Crystal & Theory & Remark & WF_eff [eV] \\
\hline
largely disordered Zn3Os on amorphous HfO2 & ML-r2SCAN meta-GGA & a learned potential made the glass; this method failed a lab check & 3.96 \\
Al2O3–AuBe interface & ML-r2SCAN meta-GGA & a learned potential made the glass; this method failed a lab check & 4.06 \\
Zn3Hf on amorphous HfO2 & ML-r2SCAN meta-GGA & a learned potential made the glass; this method failed a lab check & 3.66 \\
HfO2–Co3Rh interface & ML-r2SCAN meta-GGA & a learned potential made the glass; this method failed a lab check & 4.42 \\
SiO2–Ir3Ta interface & ML-r2SCAN meta-GGA & a learned potential made the glass; this method failed a lab check & 4.56 \\
ZrO2–crystalline IrY interface, with 7 O/nm² at the interface & ML-r2SCAN meta-GGA & a learned potential made the glass; this method failed a lab check & 3.71 \\
HfSiO4–crystalline Mo3HfN4 interface, with 7 O/nm² at the interface & ML-r2SCAN meta-GGA & a learned potential made the glass; this method failed a lab check & 5.36 \\
ZrO2–PtRe interface & ML-r2SCAN meta-GGA & a learned potential made the glass; this method failed a lab check & 4.63 \\
ZrO2–IrGa interface & ML-r2SCAN meta-GGA & a learned potential made the glass; this method failed a lab check & 4.18 \\
OsTi on amorphous HfO2 & ML-r2SCAN meta-GGA & a learned potential made the glass; this method failed a lab check & 3.77 \\
Al2O3–crystalline W3HfC4 interface & ML-r2SCAN meta-GGA & a learned potential made the glass; this method failed a lab check & 3.96 \\
Al2O3–TaIr3 interface & ML-r2SCAN meta-GGA & a learned potential made the glass; this method failed a lab check & 4.67 \\